compound & space group & case & theory & remark & result \\
\hline
Al$_3$Sc$_2$Bi$_3$O$_{12}$ & Cmm2, No. 35 & temperature: 300 & ML-r2SCAN meta-GGA & - & mean lattice thermal conductivity with one isotope of each element at 300 K by the Boltzmann equation in r2SCAN 1.9 W/(m K) \\
C$_{16}$H$_8$Cl$_2$CuN$_2$O$_4$ & P2$_1$, No. 4 & neutral vacancy on the oxygen sublattice ($\mathrm{V_{O}}$), μ_O at the O-rich limit & ML-r2SCAN meta-GGA & - & formation energy 2.9 eV \\
1L-MoS$_2$/a-Ta$_{0.6}$P$_{0.4}$O$_{2.5}$ interface & - & - & ML-r²SCAN with hybrid band edges & a learned potential made the glass; this method failed a lab check & electron barrier 1.1 eV \\
amorphous Co6S80Te14 & - & - & ML-r²SCAN+rVV10 & a learned potential made the glass & formation energy 0.1 eV/atom \\
Tc$_2$NbTe$_2$ (2L) & - & - & ML-r²SCAN+rVV10 & this method failed a lab check & work of separation 0.38 J/m² \\
Bi$_2$NiPr & P4/nmm, No. 129 & - & ML-r2SCAN meta-GGA & - & formation energy -0.6 eV/atom \\
Ba$_2$H$_3$I & P$\bar{3}$m1, No. 164 & - & ML-r2SCAN meta-GGA & - & electron effective mass 0.6 m_e \\
K$_4$S$_2$V$_2$O$_{13}$ & Pmmn, No. 59 & - & ML-r2SCAN meta-GGA & - & hole mass 12 m_e \\
MgPt$_2$Sr$_2$ & C2/c, No. 15 & neutral vacancy on the platinum sublattice ($\mathrm{V_{Pt}}$), μ_Pt at the Pt-rich limit & ML-r2SCAN meta-GGA & - & formation energy 2.5 eV \\
SnBeO$_2$ & I$\bar{4}$2d, No. 122 & - & ML-HSEsol & - & static dielectric constant 17 \\
Hf3Cr11C12 & C2/m & - & ML-r2SCAN meta-GGA & - & estimated band gap 0.0 eV \\
R-3m Bi(0001) on R3m Sb2TeSe2(0001) & - & - & ML-r²SCAN+rVV10 with HSE06 band edges & this method failed a lab check & electron barrier -0.3 eV \\
melt-quenched amorphous arsenic-tellurium-sulfur (56 at.% As, 6 at.% Te and 38 at.% S) & - & - & an ML model of a learned potential & - & density 3.7 g/cm³ \\
Ga$_2$Ti$_6$B & P$\bar{6}$2m, No. 189 & - & ML-r2SCAN meta-GGA & - & plasma frequency 2.8 eV \\
melt-quenched amorphous Si$_{32.2}$Hf$_{3.1}$La$_{3.1}$O$_{34.5}$N$_{27.1}$ & - & - & ML-r²SCAN with HSE06's shift & a learned potential made the glass; this method failed a lab check & estimated Tauc gap 4.6 eV \\
CaTl$_6$I$_8$ & R$\bar{3}$, No. 148 & neutral vacancy on the iodine sublattice ($\mathrm{V_{I}}$), μ_I at the I-rich limit & ML-r²SCAN+rVV10 & - & formation energy 2.9 eV \\
melt-quenched amorphous Y$_{16.6}$Ge$_{11.3}$Al$_{9.8}$O$_{62.3}$ & - & - & ML-r²SCAN with HSE06's shift & a learned potential made the glass; this method failed a lab check & estimated Tauc gap 5.1 eV \\
Bi$_4$Ag$_3$YBa$_2$ & P$\bar{4}$m2, No. 115 & (112)-oriented surface & ML-r²SCAN+rVV10 & - & work function 3.7 eV \\
Ti$_3$HfK$_5$N$_5$O$_3$ & C2, No. 5 & - & ML-r2SCAN meta-GGA & - & hole mass 1.7 m_e \\
melt-quenched amorphous Si$_{29.4}$Y$_{8.3}$O$_{44.2}$N$_{18.1}$ & - & - & an ML model of a learned potential & - & density 3.2 g/cm³ \\
BeFe$_2$Mo & Fm$\bar{3}$m, No. 225 & - & ML-r2SCAN meta-GGA & - & plasma frequency 3.3 eV \\
CuNa$_3$N & Imma, No. 74 & (100)-oriented surface & ML-r2SCAN meta-GGA & - & work function 2.6 eV \\
Re(0001)–1L-BiOI interface & - & - & ML-r²SCAN+rVV10 & - & unrelaxed work of separation 0.7 J/m² \\
a-HfO$_2$ with a HfPb overlayer, with 2 interfacial O atoms per nm² & - & - & ML-r2SCAN meta-GGA & a learned potential made the glass & unrelaxed work of separation 2.7 J/m² \\
Th3N4 & I-43d & - & ML-r2SCAN meta-GGA & - & electron effective mass 0.7 m_e \\
Y$_{0.5}$Bi$_{0.5}$Al$_{0.25}$In$_{0.75}$O$_3$–Ba$_{0.5}$Pb$_{0.5}$HfO$_3$ heterointerface, strained to GdScO$_3$ (001) & - & - & an ML model of a dielectric-dependent hybrid + SOC & this method failed a lab check & electron barrier from the first layer into the second -0.5 eV \\
amorphous Fe77Zn23 oxynitride with 23% N & - & - & ML-r2SCAN meta-GGA & a learned potential made the glass & static dielectric constant 16 \\
C$_3$H$_4$KN$_3$OS$_3$ & P$\bar{1}$, No. 2 & - & ML-HSE06 hybrid DFT & - & electronic permittivity 3.2 \\
HfSc$_3$P$_4$ & R$\bar{3}$c, No. 167 & - & ML-r2SCAN meta-GGA & - & shear modulus 78 GPa \\
amorphous Te59Ta41 oxide & - & - & ML-r²SCAN with HSE06's shift & a learned potential made the glass; this method failed a lab check & estimated Tauc gap 3.8 eV \\
Cd$_4$AlAs$_5$ & R3m, No. 160 & - & ML-HSE06 hybrid DFT & - & estimated band gap 0.3 eV \\
melt-quenched amorphous Al$_{25.6}$Ti$_{10.2}$Si$_{1.9}$O$_{62.4}$ & - & - & ML-r²SCAN with HSE06's shift & a learned potential made the glass; this method failed a lab check & estimated Tauc gap 4.3 eV \\